| Compound | Symmetry | Theory | Birefringence magnitude |
|---|---|---|---|
| PbCo2(HSbO3)3 | Cm, no. 8 | ML-HSE06 | 0.093 |
| hafnium tin oxide (Hf2SnO6) | P2_12_12, no. 18 | ML-r²SCAN, of the electrons alone, at long wavelengths | 0.051 |
| barium cerium oxide (BaCe2O4) | Pnma, no. 62 | ML-r²SCAN+U and HSE06 | 0.031 |
| manganese carbodiimide | Pbcm, no. 57 | ML-r²SCAN and PBEsol+U | 0.707 |
| C15H11Br2N3Zn | C2/c, no. 15 | ML-r²SCAN and r²SCAN+rVV10 | 0.320 |
| BaSr3Ti4O12 | P-1 | ML-r²SCAN, of the electrons alone, at long wavelengths | 0.037 |
| Ca2MgB6Te12Se6 | Fmm2, no. 42 | ML-r²SCAN | 0.539 |
| magnesium vanadium molybdenum oxide (Mg12V2MoO15) | P6_3/mmc, no. 194 | ML-r²SCAN | 0.127 |
| NaBa4Sc2B8O18IBr2 | P4_2nm, no. 102 | ML-r²SCAN, of the electrons alone, at long wavelengths | 0.025 |
| K2SnSb(SH)S3 | P-1, no. 2 | ML-HSE06 | 0.313 |
| B2TeS2 | I4_1md, no. 109 | ML-HSE06 | 0.095 |
| AcBrO2F4 | P2_12_12_1, no. 19 | ML-r²SCAN and r²SCAN+rVV10 | 0.067 |
| potassium bismuth copper oxide (KBi2CuO4) | Cmcm, no. 63 | ML-r²SCAN | 0.239 |
| ZnGa2Te3S | P1, no. 1 | ML-HSE06 | 0.103 |
| GdZn7Ni12O31F | Cm, no. 8 | ML-HSE06 | 0.356 |
| lanthanum gold oxide (La3AuO6) | P-1, no. 2 | ML-r²SCAN | 0.301 |
| lanthanum niobium oxide (LaNb3O9) | P2_1/m, no. 11 | ML-r²SCAN, of the electrons alone, at long wavelengths | 0.148 |
| Cs4Tb12Te7N4O7 | P-1 | ML-r²SCAN+rVV10 and PBEsol | 0.333 |
| Mn(NH3)2C2O4 | C2/c, no. 15 | ML-r²SCAN+U+rVV10 and HSE06 | 0.144 |
| Se6H15BrCl3AgO3 | P31c | ML-r²SCAN and r²SCAN+rVV10 | 0.046 |
| Mg3SrO4 | Cmmm | ML-HSE06 | 0.011 |
| Rb2HfW3O12 | R-3m | ML-r²SCAN and HSE06 | 0.080 |
| Ac2Mn2O7 | Fd-3m | ML-r²SCAN+U and HSE06 | 0.000 |
| Ra2CoSi2O7 | C2/c, no. 15 | ML-HSE06 | 0.026 |
| rubidium manganese arsenide (RbMnAs) | P4/nmm, no. 129 | ML-r²SCAN+rVV10 and HSE06 | 0.437 |
| Ba4SrHg4Cl2F18 | C2/c, no. 15 | ML-HSE06 | 0.113 |
| calcium pyrophosphate | P2_1/c, no. 14 | ML-HSE06 | 0.018 |
| MgGeAsP | I2_12_12_1, no. 24 | ML-HSE06 | 0.101 |
| Y2Cd5Se2S4O8 | R-3m, no. 166 | ML-r²SCAN | 0.105 |
| SmGa2(PO4)3 | C2 | ML-r²SCAN+U and HSE06 | 0.033 |
| NbO(SbO4) | P4/n, no. 85 | ML-r²SCAN | 0.099 |
| CaZnO2 | Pnma | ML-HSE06 | 0.038 |